Machine-learning estimates, not calculations

We ran estimated hybrid DFT (HSE06) on the Sc-Ga pair (ScC–GaSi) in 4H-silicon carbide and found that its binding energy (positive if they attract) (Fermi level at mid-gap) is 0.7 eV. When diffusion of the F_P-V_P complex in GaP (gallium phosphide) [F-43m, No. 216] (zinc-blende, q = +1) is calculated with ML-estimated DFT (r2SCAN), the migration barrier is 2.63 eV. We ran ML-estimated DFT (r2SCAN) on diffusion of interstitial Re in GaN (gallium nitride) [P63mc, No. 186] (wurtzite, q = +3) and found that its migration barrier is 2.03 eV. We ran ML-estimated hybrid DFT (HSE06) on the Zn-Ba pair (ZnGa–BaGa) in gallium antimonide-I and found that its binding energy (positive if they attract) (Ba_Ga(-1) + Zn_Ga(-1) + 2 h⁺ → Ba_Ga–Zn_Ga(0)) is 0.11 eV. We ran ML-hybrid DFT (HSE06) on Ni migration by the interstitial mechanism in Al2O3 [R-3c] (corundum, charge +3) and found that its migration barrier is 3.18 eV. When Ti migration by the interstitial mechanism in In2O3 [Ia-3] (bixbyite, charge +3) is calculated with estimated hybrid DFT (HSE06), the migration barrier is 1.45 eV. When the Si-Al pair (SiZr–AlZr) in monoclinic zirconia is calculated with surrogate hybrid DFT (HSE06) (remark: shallow levels aren't counted), the transition level above valence band (+1/0) is 0.78 eV. When Li on Ga's site next to Mo on Ga's site in beta-Ga2O3 [C2/m] is calculated with surrogate hybrid DFT (HSE06) (remark: shallow levels aren't counted), the transition level above valence band (0/-1) is 2.91 eV. We ran ML-hybrid DFT (HSE06) on As on Hf's site next to interstitial Fe in HfO2 [Pca21] and found that its binding energy (positive if they attract) (As_Hf(-1) + Fe_i(0) → As_Hf–Fe_i(-1)) is 0.81 eV. When the vacancy-Ga pair (VZn–GaO) in wurtzite zinc oxide is calculated with ML-estimated hybrid DFT (HSE06) (remark: shallow levels aren't counted), the transition level below conduction band (0/-1) is 0.47 eV. We ran estimated hybrid DFT (HSE06) on Cd migration by the interstitial mechanism in MgO [Fm-3m] (rock-salt, charge +2) and found that its migration barrier is 1.01 eV. When the Cl-As pair (Cl_i–As_Ge) in alpha-germanium is calculated with surrogate hybrid DFT (HSE06) (remark: shallow levels aren't counted), the transition level above valence band (+2/+1) is 0.28 eV. We ran ML-DFT (r2SCAN) on diffusion of interstitial Mn in InP (indium phosphide) [F-43m, No. 216] (zinc-blende, q = +3) and found that its migration barrier is 1.08 eV. When vanadium at an interstitial site complexed with Ge on a lattice site in diamond cubic silicon is calculated with ML-hybrid DFT (HSE06), the binding energy (positive if they attract) (Ge_Si(0) + vanadium_i(+1) → Ge_Si–vanadium_i(+1)) is 0.06 eV. We ran ML-predicted hybrid DFT (HSE06) on the Cr-Mg pair (Cr_i–Mg_Ti) in tetragonal strontium titanate and found that its binding energy (positive if they attract) (Mg_Ti(-2) + Cr_i(+2) → Mg_Ti–Cr_i(0)) is 0.46 eV. When the Li-Si pair (Li_i–Si_Ga) in zinc-blende gallium arsenide [F-43m, No. 216] is calculated with surrogate hybrid DFT (HSE06) (remark: shallow levels aren't counted), the transition level above valence band (+2/0) is 1.22 eV.